Estimates for ideal, clean interfaces

## Hf (0001) deposited on Li-terminated γ-LiAlO2-structured LiAlO2 (101)
estimated r2SCAN+rVV10 results
remark: this method failed a lab check: a work of adhesion's change between two substrates
work of separation: 1.5 J/m²

## I4/mcm W5Si3(110) on C2/m TaSb2(10-1)
estimated r2SCAN+rVV10 results
work of separation: 2 J/m²

## Pd (111) deposited on zircon-structured YPO4 (100)
estimated r2SCAN+rVV10 results
remark: this method failed a lab check: a work of adhesion's change between two substrates
work of separation: 0.8 J/m²

## trigonal Ta2C (10-10)/trigonal CaSb2O6 (11-20) stack
estimated r2SCAN+rVV10 results
remark: this method failed a lab check: work of separation
work of separation: 5.2 J/m²

## hexagonal CrSb (0001)/body-centered cubic K (111) stack
estimated r2SCAN+rVV10 results
work of separation: 1.1 J/m²

## C11b TaNi2 (112)/NaCl-type InTe (110) stack
estimated r2SCAN+rVV10 results
work of separation: 2.4 J/m²

## body-centered cubic Mo (110)/tetragonal TiSb2 (110) stack
estimated r2SCAN+rVV10 results
work of separation: 3.4 J/m²

## D03 LaMg3 (110)/orthorhombic Sr2SnS4 (100) stack
estimated r2SCAN+rVV10 results
remark: this method failed a lab check: work of separation
work of separation: 1.6 J/m²

## orthorhombic Pd2B (010)/trigonal Ta2C (01-11) stack
estimated r2SCAN+rVV10 results
work of separation: 3.2 J/m²

## Cmcm YSi(010) on Immm Ti3B4(001)
estimated r2SCAN+rVV10 results
work of separation: 1.7 J/m²

## orthorhombic LaRh (010)/tetragonal V8N (110) stack
estimated r2SCAN+rVV10 results
work of separation: 2.7 J/m²

## cubic ZrRu (100)/tetragonal Zr9S2 (001) stack
estimated r2SCAN+rVV10 results
work of separation: 5.2 J/m²

## rhombohedral Ga2O3 (01-12)/rhombohedral MgB9N (0001) stack
estimated r2SCAN+rVV10 results
work of separation: 2.1 J/m²

## A15 Nb3Te (111)/cubic Ba3SnO (100) stack
estimated r2SCAN+rVV10 results
work of separation: 1.8 J/m²

## rock-salt NbN (100)/tetragonal Ba2SnO4 (001) stack
estimated r2SCAN+rVV10 results
remark: this method failed a lab check: work of separation
work of separation: 0.7 J/m²

## P63mc BeO(11-20) on P-3m1 CaMg2Bi2(10-11)
estimated r2SCAN+rVV10 results
work of separation: 0.4 J/m²

## tetragonal K2MgH4 (001)/tetragonal LaCuOS (001) stack
estimated r2SCAN+rVV10 results
work of separation: 1.5 J/m²

## orthorhombic YGe (010)/delafossite PtCoO2 (01-12) stack
estimated r2SCAN+rVV10 results
work of separation: 2.7 J/m²

## orthorhombic Pt3Ge2 (101)/fluorite-type PtIn2 (111) stack
estimated r2SCAN+rVV10 results
work of separation: 1.7 J/m²

## tetragonal CoSn2 (110)/orthorhombic ScSi (111) stack
estimated r2SCAN+rVV10 results
work of separation: 1.7 J/m²

## monoclinic TaAs2 (10-1)/hexagonal LaSeF (10-14) stack
estimated r2SCAN+rVV10 results
remark: this method failed a lab check: work of separation
work of separation: 0.7 J/m²

## C2/c BiO2(100) on Fm-3m LaN(100)
estimated r2SCAN+rVV10 results
work of separation: 1.3 J/m²

## Au (111) deposited on Y-terminated aluminium diboride-structured YB2 (11−21)
estimated r2SCAN+rVV10 results
remark: this method has passed no lab check, and failed one on pairs that react
work of separation: 2.6 J/m²

## P63/mmc BN(0001) on F-43m ZrCoBi(110)
estimated r2SCAN+rVV10 results
work of separation: 0.4 J/m²